According to ML-r2SCAN+U+rVV10 shifted to the HSE06 gap, K2CaMnF6 in R3 has a direct absorption onset at α = 1 μm⁻¹ of 7.04 eV.
According to ML-DFT-r2SCAN, SrCa2O3 in Immm has an elastic stiffness C11 of 200 GPa.
At the ML-DFT-r2SCAN level, BiRuTiPd in Pmmm shows an interband imaginary permittivity ε″ at 3 eV of 21.3.
According to ML-r2SCAN+rVV10, Ti(SeO3)2 in P21/c has a net magnetization of 0.000 μB per atom.
According to ML-DFT-r2SCAN, Ca₂Si₅N₈ in Cc has a mean phonon frequency of 540 cm-1.
At the ML-r2SCAN+rVV10 level, Na₂ZrSnS₄ in P4/mmm shows an interband imaginary permittivity ε″ at 5 eV of 7.68.
According to ML-r2SCAN+U, HoCrTeO₆ in P3̄1c has an energy separation to the next conduction band of the same spin of 0.06 eV.
According to ML-DFT-r2SCAN, Sc₃CuGa₃Ge₂ in P6̄2m has an interband imaginary permittivity ε″ at 0.75 eV of 28.3.
According to ML-r2SCAN with HSE06 band edges, the ErPt₃/Si(110) metal-semiconductor junction (remark: this method failed a lab check; 4f levels left out) has a p-type barrier height of 0.48 eV.
According to ML-DFT-r2SCAN, BaCaAu₁₀ in Pmmm has an interband imaginary permittivity ε″ at 5 eV of 5.04.
According to ML-DFT-r2SCAN, CrCo₂Mo₂Pt₁₅ in P4/mmm has an interband imaginary permittivity ε″ at 0.75 eV of 82.
According to ML-r2SCAN+rVV10, Si4Pb4Cd in I4/mmm has a mean atomic volume of 25.3 A^3/atom.